# Properties predicted by machine learning for known or invented materials

| crystal | space group | case | method | result |
|---|---|---|---|---|
| Sn3P4 | P-43m | (1 0 0) facet | ML-r²SCAN | adsorption energy of O by r2SCAN 0.34 eV |
| Au9Sb | C2/m | (3 1 -1) facet | ML-RPBE | adsorption energy of CO by RPBE -0.23 eV |
| TiZrHf2N | P4/mmm | (0 0 1) facet | an ML model of the study of adsorption in HSE06 (starting from r²SCAN's structures) | adsorption energy of O by HSE06 -3.27 eV |
| AlNiTa4 | I422 | (1 1 2) facet | an ML model of the study of adsorption in HSE06+D4 (starting from r²SCAN's structures) | adsorption energy of H by HSE06+D4 -1.28 eV |
| MnB2Rh | P4/mmm | (1 1 1) facet | ML-RPBE | adsorption energy of N by RPBE -0.47 eV |
| GeVO4 | P-1 | (1 -1 0) facet | ML-RPBE | adsorption energy of H by RPBE -0.54 eV |
| Hf8S5 | P-4m2 | (1 1 2) facet | ML-RPBE | adsorption energy of N by RPBE -2.86 eV |
| Y2GeS | R-3m | (10-14) facet | ML-RPBE | adsorption energy of H by RPBE -0.02 eV |
| Ta3Ga2N | P4132 | (110) surface | ML-RPBE | adsorption energy of H by RPBE -1.08 eV |
| Y2ZrN3 | I4/mmm | (100) surface | ML-RPBE | adsorption energy of H by RPBE -0.05 eV |
| Pd11As | P4/mmm | (001) surface | ML-RPBE | adsorption energy of H by RPBE -0.38 eV |
| AuNb2Hf | P4mm | (1 0 0) facet | an ML model of the study of adsorption in HSE06+D4 (starting from r²SCAN's structures) | adsorption energy of H by HSE06+D4 -1.12 eV |
| Cu4Mg4CdO9 | Cm | (010) surface | ML-RPBE | adsorption energy of Cl by RPBE -0.21 eV |
| B1 platinum carbide | - | (1 0 0) facet | ML-RPBE | adsorption energy of CH3 by RPBE 0.57 eV |
| Mg3Ir2Zn2CdSb4 | Pm | (100) surface | ML-RPBE | adsorption energy of COOH by RPBE -0.93 eV |
| In4ScLa3Te12 | C2221 | (1 1 0) facet | ML-RPBE | adsorption energy of H by RPBE 0.44 eV |